RuBa2P4 in P21/c, no. 14 / ML-r2SCAN meta-GGA / m_e*: 1.00 m0
H2Pt3O8 in P-1, no. 2 / ML-HSE06 hybrid DFT (remark: without LO-TO splitting) / highest phonon wavenumber at q = 0 (without LO–TO splitting): 2498 1/cm
hexagonal Co(10-11)/BP(110) Schottky contact / ML-r2SCAN+rVV10 with HSE06 band edges (remark: this method failed a lab check) / electron Schottky barrier: 1.23 eV
C18H12P6O4Zn in C2, no. 5 / ML-r2SCAN and r2SCAN+rVV10 / clamped-ion dielectric permittivity ε(∞): 3.26
InxGa1−xAs (x = 0.4375)/In0.25Al0.75As0.5Sb0.5 on GaAs(001) / ML-HSE06 with spin–orbit coupling (remark: this method failed a lab check) / valence band offset ΔE_v (positive if lower in In0.25Al0.75As0.5Sb0.5): -0.27 eV
Si-Ta-Sc-O-N glass (cation ratio Si:Ta:Sc = 92:4:4, N/(N+O) = 0.2) / ML-r2SCAN meta-GGA (remark: a learned potential made the glass) / estimated bandgap with tail states: 3.19 eV
cesium hydroxide (CsOH) in Pnma, no. 62, Se-for-O substitution / ML-r2SCAN with HSE06 band edges (remark: further charges may be stable) / (0/+1) defect level above the top of the valence band: 1.38 eV
SiBaTaOx glass (Si:Ba:Ta = 56:33:11) / ML-r2SCAN+rVV10 (remark: a learned potential made the glass) / energy of formation: -3.14 eV atom⁻¹
NiMnSb(111) covered by Pt(111), coincidence cell 2 / ML-r2SCAN+rVV10 (remark: this method failed a lab check) / interface separation energy: 3.81 J/m^2
Rh12Ir12Fe7Cr in P222, no. 16 / ML-DFT (PBEsol) / bulk resistivity at room temperature: 30.4 μΩ cm
Sn7InMoMg7Ge16 in P1, no. 1, (101) surface plane / ML-r2SCAN+rVV10 / surface energy γ: 0.84 J/m^2
Pt8Np in I4/mmm, no. 139, (101) surface plane / ML-RPBE / E_ad of N using RPBE: 0.43 eV
BaHfB2O6 in R-3c, no. 167, Fe-for-Hf substitution / ML-r2SCAN with HSE06 band edges (remark: further charges may be stable) / (-1/0) defect level above the top of the valence band: 1.64 eV
Tl(0001)/YTaO4(010) (M′-fergusonite type) stack / ML-r2SCAN+rVV10 (remark: this method failed a lab check) / work of interfacial separation per unit area: 0.38 J/m^2
C12H18S6 in R-3, no. 148 / ML-r2SCAN+rVV10 / bulk elastic modulus: 11.6 GPa
NbTaZrYOx glass (Nb:Ta:Zr:Y = 33:30:23:14) / ML-r2SCAN meta-GGA (remark: a learned potential made the glass) / static relative permittivity: 21.0